None of the values below was calculated or measured; each is a machine-learned estimate of what the named method would yield. Some random noise has been added.

Property: defect-pair binding energy (all species neutral, positive for attraction); system: Ta at a site normally held by Si as a nearest neighbour of Ag occupying one Si site in SiGe, ordered as zinc blende (the real alloy is random); ML-HSE06 value: 1.2 eV.
System: a complex of the Au_i defect and Se occupying one Si site at nearest-neighbour separation in Si; functional: ML-HSE06; pair dissociation energy (energy needed to split the neutral pair into isolated neutral defects): about 1.0 eV.
For an extra Pd atom between lattice sites held at the vacancy-dopant cluster MgV in Si, ML-HSE06 gives the interstitial detachment energy (cost of moving the added interstitial far from the cluster, all species neutral) as 3.3 eV.
The entry for the Br-on-Si substitution and one Na atom in place of a host Ge atom side by side in SiGe records the ML-HSE06 pair binding energy (neutral charge states, negative if unbound) as about 3.6 eV.
Based on ML-HSE06, the pair binding energy (neutral charge states, negative if unbound) for the 1NN complex of the La-on-Ge substitution with the vanadium-on-Ge substitution in SiGe (F-43m) is estimated at 1.82 eV.
The ML-HSE06 number for the trapping energy (energy released when the neutral cluster binds one more neutral interstitial) of the Ga2V complex in germanium after capturing an extra O atom between lattice sites is 2.8 eV.
Turning to one Ag atom in an interstitial position directly beside the Mn interstitial in germanium, the ML-HSE06 neutral binding energy (referenced to the two isolated neutral defects, positive if pairing is favoured) amounts to 0.7 eV.
The neutral-state binding energy for silicon containing one Be atom in place of a host Si atom and Mg substituting for Si as nearest neighbours, according to ML-HSE06, is 1.56 eV.
For the pair binding energy (energy of the isolated neutral defects minus that of the neutral pair) of substitutional S on the Si site as a nearest neighbour of Ru at a site normally held by Si in silicon, ML-HSE06 yields about 2.25 eV.
For reference, the ML-HSE06 pairwise binding energy for Pt occupying one Si site with the Pt-on-Si substitution as its nearest neighbour in Si (remark: all defects neutral) is 0.47 eV.
ML-HSE06 | Sc at an interstitial site bound to a cluster of four B substituted next to a vacancy in silicon (remark: all defects neutral) | interstitial-to-cluster binding energy | about 4.0 eV
In this work, the pair dissociation energy (energy needed to split the neutral pair into isolated neutral defects) for the 1NN complex of Bi substituting for Ge with a substitutional Ca atom in germanium at the ML-HSE06 level is 2.0 eV.
Note on Si containing one S atom in an interstitial position attached to a vacancy whose nearest neighbours include four Se: sequential binding energy (energy with which the preformed neutral cluster holds one further neutral interstitial) with ML-HSE06 is about 1.2 eV.
At the ML-HSE06 level, the interstitial detachment energy (cost of moving the added interstitial far from the cluster, all species neutral) for the Au_i defect bound to the vacancy-centred S3V cluster in Si is about 2.8 eV.
The ML-HSE06 functional places the neutral binding energy (referenced to the two isolated neutral defects, positive if pairing is favoured) for O occupying one Si site paired with the Zn-on-Si substitution at nearest-neighbour distance in SiGe at 1.3 eV.
The short answer is that the ML-HSE06 total binding energy (fully separated minus clustered, neutral charge states throughout) for a vacancy decorated with three Al and one Sn on adjacent substitutional sites in Ge (Fd-3m) is 2.08 eV.
With exchange and correlation described by ML-HSE06, the complex binding energy (sum of the two neutral formation energies minus that of the neutral pair) for a complex of interstitial vanadium and a single Mn atom replacing Ge at nearest-neighbour separation in SiGe, ordered as zinc blende (the real alloy is random) is about 2.8 eV.
